Estimates, from a fitted model

# ML-estimated fundamental gap [electron volts]; ML-estimated incompressibility [GPa]; ML-estimated hardness [gigapascals]; ML-estimated highest phonon frequency [cm⁻¹]; ML-estimated melting point [K]
Sr$_{0.01}$Mn$_{0.99}$AgF$_{6}$ 2.17 25.1 2.45 610 576
Ba$_{3}$MgTa$_{1.98}$Nb$_{0.02}$O$_{9}$ 4.23 142 12.0 810 2276
La4ZnAs3PO10 2.74 90 5.4 860 1643
Na$_{0.3}$K$_{0.7}$Sb 0.82 17.3 1.11 200 819
TbSeI (Pnma) 2.67 26.0 1.50 200 1571
Yb4Mg2HgS9 2.39 70 3.12 370 1648
LaSn$_{0.0564}$N$_{0.8836}$ 1.04 106 7.9 390 2054
NaErSe2O8 4.77 72 3.18 930 1095
Ba$_{1.02}$La$_{0.98}$NiO$_{4}$ 1.46 116 6.7 630 1763
RbGe2Te4 1.02 15.3 1.08 250 735
Ag$_{2}$S$_{4}$SiCd (Pc) 2.75 60 1.93 530 1201
K$_{3}$TaNbAsS$_{11}$ (Cc) 2.01 18.7 1.28 510 915
Ce$_{2}$MnCu$_{2}$As$_{4}$S$_{14}$ 1.48 42.3 2.14 430 963
LiAsSe$_{0.44}$S$_{1.56}$ 1.57 27.7 1.18 420 767
Cd$_{0.97}$Zn$_{0.03}$O 2.51 148 3.97 340 1551
Mg$_{3}$In$_{2}$S$_{6}$ 3.29 56 2.43 420 1381